Machine-learning estimates for materials that may not exist (not simulated directly):

According to ML-DFT (r2SCAN), Ba2LuPS6 [P21/c] has an electron effective mass of 0.52 electron masses.
At the ML-DFT (r2SCAN) level, Sr$_4$S$_3$ [P$\bar{4}$3m, No. 215] shows a phonon-limited resistivity at 300 K of 80 μΩ cm.
At the ML-hybrid DFT (HSE06) level, Ca on Cu's site in CaLaCuSe2S [Cmcm] (remark: further charges may be stable) shows a transition level above valence band (+1/0) of 1.99 eV.
According to ML-r²SCAN+rVV10, hexagonal NbSi$_2$ (10$\bar{1}$0) covered by hexagonal Ti$_2$AlN (0001) (remark: this method failed a lab check) has a work of separation of 4.71 J/m².
According to ML-r²SCAN+rVV10 with HSE06 band edges, P63/mcm Ti5Si3(10-11) on P4/mmm Ca3BN3(100) (remark: this method failed a lab check) has an electron barrier of 0.13 eV.
At the ML-DFT (r2SCAN) level, Mo$_2$WSi$_6$ [C222, No. 21] shows an estimated band gap of 0.04 eV.
According to ML-r²SCAN with HSE06 band edges, Cr on In's site in GaInP2 [P-4m2] (remark: further charges may be stable) has a transition level above valence band (+1/0) of 0.34 eV.
According to ML-DFT (r2SCAN), RuW2B [P42/n] has an estimated band gap of 0.00 eV.
At the ML model of a dielectric-dependent hybrid + spin-orbit coupling level, the PbZr$_{0.25}$Ge$_{0.75}$O$_3$/PbSnO$_3$ interface (substrate: BiScO$_3$(001)) (remark: this method failed a lab check) shows a hole barrier from the first layer into the second of 0.18 eV.
At the ML-DFT (r2SCAN) level, Tl$_3$ScTm$_2$Si$_2$O$_{10}$ [R3m, No. 160] shows a hole mass of 1.63 m_e.
According to ML-HSE06 + spin-orbit coupling, the Zn$_{0.375}$Cd$_{0.625}$Se/In$_{0.875}$Ga$_{0.125}$As$_{0.1875}$P$_{0.8125}$ interface (substrate: InP(001)) (remark: this method failed a lab check) has an electron barrier from the first layer into the second of 0.04 eV.
According to ML-r²SCAN+U, ScCu$_2$O$_4$ [C2/c, No. 15] (remark: without LO-TO splitting) has a highest zone-center phonon of 679 cm⁻¹.
At the ML-r²SCAN+rVV10 level, NiSiS$_3$ [Fmmm, No. 69] shows a shear modulus of 15.9 GPa.
According to ML-DFT (r2SCAN), In3Sn4Pb [Cmc21] has a mean linear thermal expansion at 300 K of 18.2 ppm/K.
At the ML-r²SCAN+rVV10 with HSE06 band edges level, ML GeS contacted by Sb (01$\bar{1}$2) (remark: this method failed a lab check) shows an electron barrier of 1.14 eV.
According to ML-r²SCAN, quasi-harmonic to first order, H$_3$SNO$_3$ [Pbca, No. 61] has a mean linear thermal expansion at 300 K by r2SCAN of 22.1 10⁻⁶/K.
At the ML-DFT (r2SCAN) level, Lu3(TiO3)4F [Cm] shows a hole mass of 4.7 m_e.
According to an ML model of the study of adsorption in HSE06 (starting from r²SCAN's structures), Pt$_5$V (1 1 $\bar{1}$) [C2/m, No. 12] has an adsorption energy of Cl by HSE06 of -1.47 eV.
According to ML-DFT (r2SCAN), TiHf$_2$N$_4$ [I$\bar{4}$2d, No. 122] has a bulk modulus of 230 GPa.
At the ML-r²SCAN+rVV10 level, YCoSn2Sb [P4/mmm] shows a bulk modulus of 85 GPa.
According to ML-hybrid DFT (HSE06), FeInBeCaS$_2$O$_3$ [P$\bar{3}$m1, No. 164] has an estimated band gap of 1.90 eV.
At the ML-HSE06 + spin-orbit coupling level, the Al$_{0.0625}$Ga$_{0.9375}$Sb/Al$_{0.625}$Ga$_{0.375}$As$_{0.25}$Sb$_{0.75}$ interface (substrate: InP(001)) (remark: this method failed a lab check) shows an electron barrier from the first layer into the second of 0.08 eV.
At the ML-DFT (r2SCAN) level, amorphous In57Ga18Ta14As11 oxide (remark: a learned potential made the glass) shows a static dielectric constant of 15.3.
According to ML-r²SCAN with hybrid band edges, a-Ti$_{0.7}$Hf$_{0.3}$O$_{1.71}$N$_{0.19}$ on an InGaP$_2$ substrate (remark: a learned potential made the glass; this method failed a lab check) has an electron barrier of 0.67 eV.